About these data: all values are estimated by a machine-learned model of the named method and are neither calculated nor measured. Some random noise has been added.

Our ML-predicted r2SCAN+rVV10 estimate of the relaxed separation work (lower of the values for leaving the impurity on the film or on the substrate) for an overlayer of RuAl (110) on Hf-terminated SrHfO₃ (101) with 0.75 ML of Cl at the buried interface (remark: this method failed a lab check: a work of adhesion's change between two substrates) is about 0.6 J/m2.
Here the relaxed separation work (lower of the values for leaving the impurity on the film or on the substrate) for the Au (111)-on-RuO₂ (101) interface carrying 13.4 C atoms per square nanometre (remark: this method has passed no lab check, and failed one on pairs that react) is given by ML-predicted r2SCAN+rVV10 as 1.1 J/m2.
Checked the ML-predicted r2SCAN+rVV10 relaxed separation work (lower of the values for leaving the impurity on the film or on the substrate) for the Sb (0001)-on-C54-structured TiSi₂ (111) interface carrying an amount of B equivalent to 1.29 ML (remark: this method has passed no lab check, and failed one on pairs that react) and got 0.8 J/m2.
The short answer is that the ML-predicted r2SCAN meta-GGA relaxed interfacial work of separation for the Ru (0001)/PbO (001) interface with F impurities at 7.4e14 cm⁻² (remark: not checked against measurements) is about 0.6 J/m2.
The table lists the ML-predicted r2SCAN meta-GGA relaxed film-substrate work of separation for an overlayer of Pb (001) on Ti₂N (111) with F at an areal density of 10.4 nm^-2 at the buried interface (remark: not checked against measurements) as 0.2 J/m2.
The short answer is that the ML-predicted r2SCAN+rVV10 relaxed separation work for the Ag (111)/Sr-terminated SrHfO₃ (010) stack with 2.5e14 Cl atoms per square centimetre between the layers (remark: this method failed a lab check: a work of adhesion's change between two substrates) is 0.9 J/m2.
Checked the ML-predicted r2SCAN meta-GGA relaxed adhesion energy (work per area to split the interface, minimized over which surface keeps the impurity) for an interface holding a sheet density of 9.1e14 Cl atoms per cm² between Ir (111) and Ru-terminated RuSi (111) (remark: not checked against measurements) and got 0.5 J/m2.
The table lists the ML-predicted r2SCAN meta-GGA work of separation after relaxation for the V (110)/PbF₂ (111) interface after the addition of O at an areal density of 11.1 nm^-2 (remark: not checked against measurements) as about 0.9 J/m2.
The ML-predicted r2SCAN+rVV10 data give the work of separation (relaxed separated slabs minus the joined interface, per unit area, with the impurity on its preferred side) for Mo (110) on LaScO₃ (100) with C at 9.8 atoms per nm² trapped beneath the film (remark: this method failed a lab check: a work of adhesion's change between two substrates) as about 1.0 J/m2.
With the ML-predicted r2SCAN+rVV10 functional, the relaxed separation work for the CoAl (110)-on-MoB₂ (01-12) interface carrying P at an areal density of 6.2 nm^-2 (remark: this method has passed no lab check, and failed one on pairs that react) works out to 2.6 J/m2.
With ML-predicted r2SCAN+rVV10, the work of adhesion (energy per area to part the interface into relaxed surfaces, leaving the impurity where the energy is lower) for Bi (0001)/baddeleyite-structured ZrO₂ (001) with O at 2.33 monolayer coverage between film and substrate (remark: this method failed a lab check: a work of adhesion's change between two substrates) is 0.3 J/m2.
Result for the Sn (100)-on-ZrSiO₄ (101) interface carrying 1/2 ML of N (remark: this method failed a lab check: a work of adhesion's change between two substrates), ML-predicted r2SCAN+rVV10 level, relaxed separation energy per unit area: 1.6 J/m2.
The ML-predicted r2SCAN+rVV10 relaxed work of separation (cost per unit area of detaching the film, with the impurity on the more favourable face) for the Cd (0001)/LaOBr (001) interface with 2.3 Cl atoms per square nanometre (remark: this method failed a lab check: a work of adhesion's change between two substrates) is 0.3 J/m2.
The short answer is that the ML-predicted r2SCAN meta-GGA work of separation (relaxed, with the impurity staying on whichever surface gives the lower energy) for Ru-terminated RuSi (111) coated with Na (110), with 12.3 atoms/nm² of F at the boundary (remark: not checked against measurements) is 0.9 J/m2.
The ML-predicted r2SCAN meta-GGA result for the relaxed work of separation (impurity left on the energetically preferred surface) of an overlayer of Os (0001) on ε-TaN-structured TaN (10-11) with H impurities at 1.3e15 cm⁻² at the buried interface (remark: not checked against measurements) is 1.5 J/m2.
Result for Pd (001) on SnO₂ (101) with B at an areal density of 8.6 nm^-2 trapped beneath the film (remark: this method failed a lab check: a work of adhesion's change between two substrates), ML-predicted r2SCAN+rVV10 level, relaxed adhesion energy (work per area to split the interface, minimized over which surface keeps the impurity): 2.0 J/m2.
Property: interfacial work of separation; system: Au (001) deposited over F at 4.3 atoms per nm² on V-terminated VB₂ (0001) (remark: this method has passed no lab check, and failed one on pairs that react); ML-predicted r2SCAN+rVV10 value: about 2.01 J/m2.
